Estimated by a model fitted to DFT

BN (P63/mmc), Co interstitial in charge state +1, hexagonal | ML-estimated r2SCAN | migration energy: 0.15 eV
LaAlO3 (R-3c), Fe migration by the interstitial mechanism, rhombohedral, charge +2 | ML-r2SCAN | diffusion barrier: 1.85 eV
α-quartz SiO2, interstitial H [+1] | surrogate r2SCAN | kinetic barrier to long-range diffusion: 0.51 eV
Sc2O3 (Ia-3), interstitial carbon diffusion, bixbyite, charge 0 | estimated HSE06 | rate-limiting migration barrier: 2.26 eV